Approximate values from a learned model for materials that may not exist (not calculations):

ML-DFT-r2SCAN run on ZrTe2O8 in Pmn21 finished: refractive index (RI) = 1.99
ML-DFT-HSE06 run on Ba3PbPtS25 in Pca21, no. 29 finished: refractive index (RI) = 2.29
ML-r2SCAN+U and HSE06 run on ordered Al0.5In0.5F3 in P312, no. 149 finished: refractive index (RI) = 1.437
ML-DFT-HSE06 run on InLa3O6 in Cmc21, no. 36 finished: refractive index (RI) = 1.99
ML-DFT-r2SCAN run on O8Se2Zr in R-3, no. 148 finished: refractive index (RI) = 1.76
ML-DFT-HSE06 run on AlGaIn2O6 in Cm, no. 8 finished: refractive index (RI) = 1.92
ML-DFT-HSE06 run on CuMg4O5 in I4/m, no. 87 finished: refractive index (RI) = 1.88
ML-DFT-HSE06 run on Nd2MgTaO6 in P21/c finished: refractive index (RI) = 2.12
ML-DFT-r2SCAN run on LiLuSn in F-43m, no. 216 finished: refractive index (RI) = 3.88
ML-DFT-r2SCAN run on S6SnSrTe in P312, no. 149 finished: refractive index (RI) = 2.59
ML-DFT-r2SCAN run on Ca4GaH22Na15Sn in Fdd2, no. 43 finished: refractive index (RI) = 1.92
ML-DFT-HSE06 run on Cl7Cs2Fe2H in P1, no. 1 finished: refractive index (RI) = 1.68
ML-DFT-r2SCAN run on LiSc(SeO4)2 in I-4 finished: refractive index (RI) = 1.93
ML-r2SCANh, of the electrons alone, at long wavelengths run on NPThZn in P3m1, no. 156 finished: refractive index (RI) = 3.04
ML-r2SCANh, of the electrons alone, at long wavelengths run on Bi2B4Se9 in Pnma finished: refractive index (RI) = 2.96
ML-DFT-HSE06 run on Ba3InIrO6 in R-3c, no. 167 finished: refractive index (RI) = 2.10
ML-DFT-r2SCAN run on Bi2Cl3O12Pr4Sc3 in P21, no. 4 finished: refractive index (RI) = 2.11
ML-HSEsol, of the electrons alone, at long wavelengths run on Nb2Tl6GeS9 in Cm finished: refractive index (RI) = 2.62
ML-DFT-HSE06 run on La2MgRhS6 in P21/c, no. 14 finished: refractive index (RI) = 3.03
ML-DFT-r2SCAN run on Al7GaH8Mn8O32 in Cm, no. 8 finished: refractive index (RI) = 2.02
ML-DFT-HSE06 run on BaCrMnO6 in P312, no. 149 finished: refractive index (RI) = 2.26
ML-DFT-HSE06 run on CeFeAs4H6O4F12 in P21/c finished: refractive index (RI) = 1.615
ML-DFT-r2SCAN run on BeMgS2 in Cm, no. 8 finished: refractive index (RI) = 2.09
ML-r2SCAN+U and HSE06 run on Zn3Co4Pd8O24 in Fddd finished: refractive index (RI) = 2.81
ML-DFT-HSE06 run on NH4CoBr3 in P1 finished: refractive index (RI) = 1.80
ML-DFT-HSE06 run on CaSe4WZn in Pmn21, no. 31 finished: refractive index (RI) = 2.70
ML-r2SCAN+U run on AsMgNiO6 in P312, no. 149 finished: refractive index (RI) = 2.51
ML-DFT-HSE06 run on PdRb2Rh2S4 in Fmmm, no. 69 finished: refractive index (RI) = 2.47
ML-r2SCAN, of the electrons alone, at long wavelengths run on alpha-tin tungstate finished: refractive index (RI) = 2.55
ML-DFT-HSE06 run on Ba3HfN6Zr2 in C2/m, no. 12 finished: refractive index (RI) = 2.86
ML-DFT-HSE06 run on Ag2N4O12Sr in P-1, no. 2 finished: refractive index (RI) = 1.613
ML-DFT-HSE06 run on CsLiO in I4/mmm, no. 139 finished: refractive index (RI) = 1.78